Values estimated by a neural network (not calculations):

Task: estimate the ML-r2SCAN+U result for Fe3 H6 K1 O14 Se2 (space group #166).
Answer: lattice vibrational free energy at 100 K 125.4 meV per atom

Task: estimate the ML-r²SCAN result for Ca3 P1 S7 Sn1 (space group #173).
Answer: lattice vibrational free energy at 100 K 35.8 meV per atom

Task: estimate the ML-r2SCAN+rVV10 result for Li3Cr2PaSe6 (space group C2/m).
Answer: lattice vibrational free energy at 100 K 24.1 meV per atom

Task: estimate the ML-r2SCAN+U result for Cr1 Fe1 O6 Sb1 (space group #102).
Answer: lattice vibrational free energy at 100 K 73.7 meV per atom